Crystal & Symmetry & System & Method & Remark & Result \\
\hline
CoMgTe4 & P2/m & - & ML-r2SCAN+rVV10 & - & shear modulus μ 19 GPa \\
Ba2MgAl4NiPd2 & Amm2 & - & ML-r2SCAN & - & enthalpy of formation -0.5 eV/atom \\
monolayer MoSSe (S side down) on MoSi2(110) & - & - & ML-r2SCAN+rVV10 with HSE06 band edges & this method failed a lab check & n-type barrier height 0.4 eV \\
(211)-oriented V6ReGa surface & Pm-3 & - & ML-r2SCAN & - & E_vac − EF 4.1 eV \\
(001)-oriented KUVO6 surface & P21/c & from the bulk band edges & ML-r2SCAN & - & valence band maximum below the vacuum level 6.8 eV \\
PdSn3/AlN(0001) interface & - & - & ML-r2SCAN with HSE06 band edges & this method failed a lab check & n-type barrier height 2.4 eV \\
monolayer HfS2 on V(110) & - & - & ML-r2SCAN+rVV10 & - & work of adhesion W_adh for rigid separation 2.9 J/m² \\
YCuF5 & C2/c & - & ML-r2SCAN & without LO-TO splitting & highest phonon wavenumber at q = 0 (without LO–TO splitting) 571 cm^-1 \\
non-crystalline As8Sb36S56 & - & - & an ML model of a learned potential & - & ρ_mass 4.0 g/cm^3 \\
Cu2MgSnTe4 & I-4 & point defect H_i & an ML model of the study of a defect (r2SCAN, against HSE06's band edges) & further charges may be stable & defect formation energy E_f (EF at midgap, most favorable chemical potentials) 1.7 eV \\
Ga2SiS & I-42d & - & ML-HSE06 & - & high-frequency dielectric constant ε∞ 10 \\
Ba0.5Pb0.5SnO3/Y0.5Bi0.5ScO3 on Ba0.5Pb0.5SnO3(001) & - & - & an ML model of a dielectric-dependent hybrid+SOC & this method failed a lab check & barrier height for electrons going from Ba0.5Pb0.5SnO3 to Y0.5Bi0.5ScO3 1.9 eV \\
Sr4BiNTe & Cmcm & - & ML-r2SCAN+rVV10 & - & enthalpy of formation -1.3 eV/atom \\
(100)-oriented K2AgF5 surface & C2/c & - & ML-r2SCAN & - & valence band maximum below the vacuum level 6.4 eV \\
Hf4Ti10N15 & P4/n & - & ML-r2SCAN & - & predicted energy gap 0.0 eV \\
In0.75Ga0.25P/In0.375Al0.625As0.1875Sb0.8125 on GaAs(001) & - & - & ML-HSE06+SOC & this method failed a lab check & barrier height for holes going from In0.75Ga0.25P to In0.375Al0.625As0.1875Sb0.8125 -1.2 eV \\